Surrogate-model predictions

According to ML-r2SCAN+rVV10, the Ni(111)–TaC(110) (rock salt structure) interface (remark: this method has passed no lab check, and failed one on pairs that react) has a work of separation W_sep of 4.65 J m⁻².

At the ML-r2SCAN+rVV10 level, CsCl-type TbMg(100) on a cubic ZrRu(100) substrate shows a work of separation W_sep of 3.71 J m⁻².